Surrogate-model predictions

Within estimated HSE06, the La-on-Mo substitution in the first coordination shell of a single S vacancy in molybdenite (MoS2) (space group P63/mmc) is found to have an association energy for La_Mo(0) + v_S(0) → La_Mo–v_S(0) of 1.19 eV.
A H_i interstitial beside interstitial Cu in C (space group Fd-3m) was studied in surrogate HSE06, where its binding energy (attraction positive) for Cu_i(+1) + H_i(+1) → Cu_i–H_i(+2) equals -0.75 eV.
The nearest-neighbour configuration of the Hf_O substitutional defect and one Li atom in place of a host Hf atom in HfZrO4 (space group Pc) (an ordered alloy) was studied in estimated HSE06, where its complex binding energy, Hf_O(+4) + Li_Hf(-3) → Hf_O–Li_Hf(+1) equals 4.23 eV.
Within ML-estimated HSE06, a complex of the Na_i defect and the Cd_Mg substitutional defect at nearest-neighbour separation in rock-salt MgO is found to have a neutral binding energy of 0.77 eV.
A single S atom replacing Si with a single Sb atom replacing Ge as its nearest neighbour in zinc-blende SiGe (space group F-43m) (an ordered alloy) was studied in ML-HSE06, where its binding energy (positive if they attract) (S_Si(0) + Sb_Ge(+1) → S_Si–Sb_Ge(+1)) equals 0.7 eV.
Within ML-predicted HSE06, P on Al's site next to interstitial Be in α-Al2O3 is found to have a pair binding energy at total charge +4 of -1.3 eV.
Within ML-HSE06, Al on In's site next to Mo on In's site in bixbyite In2O3 is found to have a binding energy, neutral complex from neutral partners of 0.01 eV.
Within estimated HSE06, a gold atom occupying a silicon site paired with a La_Si substitution in Si-I is found to have a charge-conserving binding energy for Au_Si(0) + La_Si(-1) → Au_Si–La_Si(-1) of 1.62 eV.